Estimates, from a fitted model

yeah CeMoN3 has an ML-estimated energy gap of 2.35 eV
yeah monoclinic Cs4Ru2O5 [Cm, No. 8] has an ML-estimated energy gap of 1.98 eV
yeah CeSmSe3 has an ML-estimated energy gap of 1.05 eV
yeah Cs3BeSb3S3O19 has an ML-estimated energy gap of 4.46 eV
yeah Sr2Co(HSO3)2(SO3)2 has an ML-estimated energy gap of 3.76 eV
yeah Li0.6Na0.4AlSe2 has an ML-estimated energy gap of 3.91 eV
yeah GaPTe has an ML-estimated energy gap of 1.04 eV
yeah EuLiPSe3.99S0.01 has an ML-estimated energy gap of 1.98 eV